Compound	Symmetry	Case	Functional	Remark	Ionization energy [eV]
Ru₃TcMn₄O₁₆	P2₁/c	(001) facet, from the bulk band edges	ML-DFT-HSE06	-	6.64
NdLu3Ti4O14	R32	(01-12) surface, from the bulk band edges	ML-DFT-r2SCAN	4f levels left out	6.53
ErLiS₂	R3̄m	(101̄7) facet, from the bulk band edges	ML-DFT-HSE06	4f levels left out	5.92
LaN	Fm-3m	(100) surface, from the bulk band edges	ML-DFT-HSE06	-	3.13
AgAsO₂	Pna2₁	(100) facet, from the bulk band edges	ML-DFT-HSE06	-	6.24
Ag₅YBa₂S₆	C2/m	(331) facet, from the bulk band edges	ML-DFT-r2SCAN	-	4.80
C₁₂H₈Ag₂BaN₈	C2/c	(001) facet, from the bulk band edges	ML-DFT-HSE06	-	6.28
WB₂S₄	P3m1	(0001) facet, from the bulk band edges	ML-r²SCAN+rVV10	-	5.29
InCuGeS	I2₁2₁2₁	(001) facet, from the bulk band edges	ML-DFT-HSE06	-	4.98
Mg₉Ca₂GeAs₁₄	C2/c	(100) facet, from the bulk band edges	ML-r²SCAN+rVV10	-	4.62
SnNiF₆	R3̄	(101̄4) facet, from the bulk band edges	ML-DFT-HSE06	-	10.76
InMn₂AgSe₄	I4̄	(211) facet, from the bulk band edges	ML-r²SCAN+rVV10	-	6.15
WSnO₄	I4₁/a	(101) facet, from the bulk band edges	ML-DFT-r2SCAN	-	5.88
La3(SeO6)(BO3)	P63	(10-10) surface, from the bulk band edges	ML-DFT-r2SCAN	-	6.55
Mg₂Fe₂Tc₂Ge₂Pb₂O₁₇	Ibam	(010) facet, from the bulk band edges	ML-DFT-r2SCAN	-	5.77
Sc₃YO₆	Ia3̄	(110) facet, from the bulk band edges	ML-DFT-r2SCAN	-	5.66
TaRuO₅	R3	(101̄1) facet, from the bulk band edges	ML-DFT-HSE06	-	8.39
BiPdY	F4̄3m	(100) facet, from the bulk band edges	ML-DFT-HSE06	-	3.56
ThAuKTe₃	Cmcm	(023) facet, from the bulk band edges	ML-DFT-r2SCAN	-	4.81
HfY₂O₅	P2₁/c	(111̄) facet, from the bulk band edges	ML-DFT-r2SCAN	-	6.49
Cr₂C₃N₆	R3̄c	(101̄1) facet, from the bulk band edges	ML-DFT-r2SCAN	-	6.65
Gd₂NaF₇	R3̄m	(112̄3) facet, from the bulk band edges	ML-DFT-r2SCAN	-	8.89
P2CO3	C2/m	(010) surface, from the bulk band edges	ML-r²SCAN+rVV10	-	7.28
KMnCl3	Pm-3m	(110) surface, from the bulk band edges	ML-r²SCAN+U	-	7.37
Fr3Sr3ZnSnAs5	Pna21	(010) surface, from the bulk band edges	ML-DFT-r2SCAN	-	1.95
PtRb₂Cl₆	C2/m	(001) facet, from the bulk band edges	ML-r²SCAN+U+rVV10	-	6.65
H₁₃C₁₁	P4̄2m	(212) facet, from the bulk band edges	ML-DFT-HSE06	-	5.71
Cu₂GdKF₈	I422	(110) facet, from the bulk band edges	ML-DFT-r2SCAN	-	7.15
NaHf2Mo2O10H3	C2/m	(001) surface, from the bulk band edges	ML-r²SCAN+U	-	4.85
AlScCO	Pm	(011) facet, from the bulk band edges	ML-DFT-HSE06	-	4.03
SrCsSeF	P4/nmm	(101) surface, from the bulk band edges	ML-DFT-HSE06	-	4.34
Nb₄Mg₃Se₃O₁₀	P6̄m2	(0001) facet, from the bulk band edges	ML-DFT-r2SCAN	-	6.25